Estimates, from a fitted model

# ML-estimated resistivity [μΩ cm]; ML-estimated room-temperature thermal conductivity [W/(m K)]
EuCu₂Si₀.₈₉Ge₁.₁₁: 31 26
CeZnIn₃Pt: 36 22
V₁₁Se₀.₀₆Si₇.₉₄: 150 8
Pt₃Ni₈O₈ (No. 15): 33 21
RhTaTe₅: 56 15
DyNiAl₄Co₂: 33 26
BaRh₂Sb₂: 63 14
GdRh₃N: 110 9
Na₅Ca₃N: 10 74
PrIn₂Rh₂: 35 23
Mo₂Si₂C (No. 194): 66 22
Tm(FeSi)₂: 90 13
Ti₂InB: 31 30
YNi2CO2: 59 13
Hf4.7Zr0.3Ge3: 110 9
La₀.₉₆Sr₀.₀₄P₂Ni₂: 70 14
Bi₂LiRu₂: 100 10
TlCo₄P₁₂: 130 10
VGe₂: 110 10
PrMnSb₃: 150 6.3
Y₁₀Mg₃Ir₄: 130 3.1
Co₁.₈Ni₀.₂Si: 90 10
Sn₈Ir₂Se: 100 6.5
YbAlPd (No. 57): 32 25
RuN: 62 49
AgPd₇Al₂: 11 67
ScBi (Fm-3m): 28 23
EuAuSb₀.₉₉As₀.₀₁: 150 1.8
W₃C₂: 55 21
Li₃Fe₈Sc₃Ti₂Si₉: 150 4.3
Ni₂CdSi: 16 48
Sc₂RuP₂: 90 10